crystal & space group & functional & estimated energy gap [eV] \\
\hline
Th2Zr4Sc2Zn2O17 & Pca21 & ML-HSE06 & 5.1 \\
CsSbS & R$\bar{3}$, no. 148 & ML-HSE06 & 2.0 \\
Na$_{2}$Si$_{3}$O$_{7}$ & P2$_{1}$/c, no. 14 & ML-HSE06 & 6.5 \\
Ba$_{3}$Li$_{4}$CuS$_{2}$F$_{10}$ & Imm2, no. 44 & ML-HSEsol & 1.6 \\
MgGd$_{2}$O$_{4}$ & Pnma, no. 62 & ML-HSE06 & 5.1 \\
MnTlGaAlO$_{6}$ & Pna2$_{1}$, no. 33 & ML-HSE06 & 2.4 \\
Ba$_{3}$SrZr$_{4}$O$_{12}$ & R$\bar{3}$m, no. 166 & ML-HSE06 & 4.7 \\
Ca2Mg2As4Pt3O20 & P21/c & ML-HSE06 & 3.5 \\